Surrogate-model predictions (not simulated directly).

ZnInAsSe (R3m)
functional: ML-hybrid DFT (HSE06)
estimated band gap with SOC: 0.91 eV

Y2Mn6In2NiO16 (P-62m)
functional: ML-DFT (r2SCAN)
magnetic polarization J: 0.007 T

Cu3O2F5 (Immm)
functional: ML-r2SCAN+U
estimated volumetric deformation potential of the energy gap: 0.46 eV

Sr3Hf2ZrAs6 (C2/m)
functional: ML-DFT (r2SCAN)
Fermi-level density of states: 0.099 per eV per atom